Estimated by a model fitted to DFT

The first-neighbour pair formed by a single N interstitial and the Ba-on-Hf substitution in m-HfO2 was studied in ML-estimated HSE06 (remark: shallow levels aren't counted), where its transition level above valence band (-3/-5) equals 4.17 eV.